{"compound": "Be3Ta2N4", "space_group": "P63/mmc", "method": "ML-r²SCAN", "bulk modulus B [GPa]": 290}